Surrogate-model predictions

ML-predicted r2SCAN+rVV10 gives the V₃Si(100) (Pm-3n)/Tm₂O₂S(0001) (P-3m1) interface (remark: this method failed a lab check: work of separation) a separation work of 2.29 J/m2.